Estimates for ideal, clean interfaces

ML-r2SCAN+rVV10 gives the tetragonal OsAl2(101)/SiC(110) [F-43m] interface a separation work of 4.19 J/m^2. ML-r2SCAN+rVV10 predicts that the monoclinic TiS3(001)/cubic BeTe(110) interface has a separation work of 0.21 J/m^2. ML-r2SCAN+rVV10 gives the cubic TiC(100)/tetragonal Sr2ZnN2(001) interface (remark: this method failed a lab check: work of separation) a separation work of 0.73 J/m^2. ML-r2SCAN+rVV10 predicts that the cubic Co2MnSn(111)/cubic MgCu2(111) interface has a separation work of 3.41 J/m^2.